crystal	space group	system	functional	remark	result
BeZnSi$_2$N$_4$	No. 82	substitutional lanthanum impurity at the zinc site ($\mathrm{La_{Zn}}$)	ML-hybrid DFT (HSE06)	further charges may be stable	transition level above valence band (0/-1) 4.7 eV
W$_3$Pt$_2$Tl$_5$Ta$_5$O$_{30}$	No. 46	-	ML-DFT (r2SCAN)	-	electron effective mass 1.1 electron masses
PbZr0.75Hf0.25O3/SrZrO3 on Ba0.5Sr0.5ZrO3(001)	-	-	an ML model of a dielectric-dependent hybrid with spin–orbit coupling	this method failed a lab check	hole barrier from the first layer into the second 1.2 eV
Al$_{0.25}$Ga$_{0.75}$As/Al$_{0.25}$Ga$_{0.75}$As$_{0.3125}$P$_{0.6875}$ interface on a (110) GaAs substrate	-	-	ML-HSE06 with spin–orbit coupling	this method failed a lab check	hole barrier from the first layer into the second 0.2 eV
SrPt3Ag2	P6/mmm	-	ML-hybrid DFT (HSE06)	-	estimated band gap 0.0 eV
Y12Sc4B3Rh4Au	Cm	-	ML-DFT (r2SCAN)	-	shear modulus 28 GPa
CuAl$_2$(110) (I4/mcm)/MgH$_2$(100) (P4$_2$/mnm) interface, lattice match 2	-	-	ML-r2SCAN+rVV10	this method failed a lab check	work of separation 1.0 J/m²
Al$_{0.125}$Ga$_{0.875}$As$_{0.875}$P$_{0.125}$/In$_{0.75}$Al$_{0.25}$As$_{0.4375}$P$_{0.5625}$ interface on a (110) In$_{0.5}$Al$_{0.5}$As substrate	-	-	ML-HSE06 with spin–orbit coupling	this method failed a lab check	hole barrier from the first layer into the second 0.4 eV
gallium tungsten nitride Ga$_2$WN$_4$	No. 111	-	ML-DFT (r2SCAN)	-	formation energy -0.4 eV per atom
Cd$_6$BaB$_2$P$_4$O$_{20}$	No. 134	-	ML-DFT (r2SCAN)	-	static dielectric constant 11
CsNiPaS3	F-43m	(110) surface	ML-RPBE	-	adsorption energy of O by RPBE -0.3 eV
ZnGeN$_2$	No. 33	substitutional vanadium impurity at the zinc site	ML-DD-RSH-CAM	further charges may be stable	transition level above valence band (0/-1) 3.8 eV